Neural-network predictions for possibly hypothetical materials (not first-principles results)

We ran ML-r²SCAN+rVV10 on KLa5C2H10 (#14) and found that its hole effective mass is 2.16 mₑ.
We ran ML-DD-RSH-CAM on a H interstitial defect in MgSnN2 (magnesium tin nitride) (#122) (remark: further charges may be stable) and found that its donor level (+1/0) above Ev is 2.55 eV.
When Al3Sc (111)/Zr-terminated SrZrO3 (101) (orthorhombic perovskite structure) is calculated with ML-r²SCAN+rVV10 (remark: this method failed a lab check), the W_sep is 1.31 J/m^2.
We ran ML-r²SCAN on Sr23Sn4VO32 (#65) and found that its hole effective mass is 29.9 mₑ.
We ran ML-HSE06 on C7H3Br2N (#12) and found that its predicted energy gap is 3.82 eV.
We ran ML-r²SCAN on Ag5InSn2 (#139) and found that its enthalpy of formation is 0.08 eV per atom.
We ran ML-r²SCAN on Cd2Ge7Se10(0001) surface (#164) and found that its surface energy γ is 0.06 J/m^2.
We ran ML-r²SCAN on ZrSiO(150) surface (#63) and found that its vacuum work function is 4.13 eV.